According to ML-r²SCAN, Al2MoO6 in P42/mnm has a constant-volume specific heat (Cv, 298 K) of 0.620 J/(g K). At the ML-r²SCAN+U level, gadolinium chromite in P$\bar{1}$, no. 2 shows a constant-volume specific heat (Cv, 298 K) of 0.373 J/(g K). According to ML-r²SCAN, As$_3$Ca$_5$IO$_{12}$ in P6$_3$/m, no. 176 has a constant-volume specific heat (Cv, 298 K) of 0.543 J/(g K). According to ML-r²SCAN+U+rVV10, B$_6$CdCl$_{20}$In$_4$Li$_2$ in P1, no. 1 has a constant-volume specific heat (Cv, 298 K) of 0.518 J/(g K). At the ML-r²SCAN+U level, Ba$_2$MnO$_6$Zr in Fm$\bar{3}$m, no. 225 shows a constant-volume specific heat (Cv, 298 K) of 0.390 J/(g K). At the ML-r²SCAN level, O$_3$PtZn in R$\bar{3}$, no. 148 shows a constant-volume specific heat (Cv, 298 K) of 0.303 J/(g K). At the ML-r²SCAN+U level, Co$_3$Mn$_4$NiS$_{24}$W$_4$ in P$\bar{3}$1c, no. 163 shows a constant-volume specific heat (Cv, 298 K) of 0.405 J/(g K). At the ML-r²SCAN level, La$_4$N$_4$OY in R$\bar{3}$m, no. 166 shows a constant-volume specific heat (Cv, 298 K) of 0.311 J/(g K). At the ML-r²SCAN level, O$_5$SiTl$_2$ in C2/c, no. 15 shows a constant-volume specific heat (Cv, 298 K) of 0.290 J/(g K). At the ML-r²SCAN level, CInRhW in C2/m, no. 12 shows a constant-volume specific heat (Cv, 298 K) of 0.202 J/(g K). At the ML-r²SCAN level, Ag$_4$MnS$_7$Si$_2$ in Cc, no. 9 shows a constant-volume specific heat (Cv, 298 K) of 0.408 J/(g K). According to ML-r²SCAN, Al2SeO6 in P321 has a constant-volume specific heat (Cv, 298 K) of 0.628 J/(g K). At the ML-r²SCAN level, Au$_2$BaSnTe$_4$ in C222$_1$, no. 20 shows a constant-volume specific heat (Cv, 298 K) of 0.168 J/(g K). At the ML-r²SCAN+U+rVV10 level, K3CoBr5 in Pnma shows a constant-volume specific heat (Cv, 298 K) of 0.379 J/(g K). At the ML-r²SCAN+U level, sodium manganese dioxide in C2/m, no. 12 shows a constant-volume specific heat (Cv, 298 K) of 0.720 J/(g K). At the ML-r²SCAN+rVV10 level, I$_8$Pa$_2$SSe in R$\bar{3}$c, no. 167 shows a constant-volume specific heat (Cv, 298 K) of 0.186 J/(g K). At the ML-r²SCAN level, BaO$_6$SeTe in P312, no. 149 shows a constant-volume specific heat (Cv, 298 K) of 0.388 J/(g K). At the ML-r²SCAN level, In$_2$Ru in Fm$\bar{3}$m, no. 225 shows a constant-volume specific heat (Cv, 298 K) of 0.220 J/(g K). According to ML-r²SCAN, B$_6$BaF$_2$In$_6$O$_{24}$Si$_3$ in P3m1, no. 156 has a constant-volume specific heat (Cv, 298 K) of 0.477 J/(g K). At the ML-r²SCAN+rVV10 level, Ra2Ca2As2O in I4/mmm shows a constant-volume specific heat (Cv, 298 K) of 0.244 J/(g K). According to ML-r²SCAN, LiInGeO4 in Pnma has a constant-volume specific heat (Cv, 298 K) of 0.516 J/(g K). According to ML-r²SCAN, CrLa$_2$S$_6$Sc in P2$_1$/c, no. 14 has a constant-volume specific heat (Cv, 298 K) of 0.401 J/(g K). At the ML-r²SCAN level, Ge$_2$Na$_2$O$_7$Zr in P$\bar{1}$, no. 2 shows a constant-volume specific heat (Cv, 298 K) of 0.583 J/(g K). According to ML-r²SCAN+U, B$_7$ClNi$_3$O$_{13}$ in R$\bar{3}$m, no. 166 has a constant-volume specific heat (Cv, 298 K) of 0.664 J/(g K).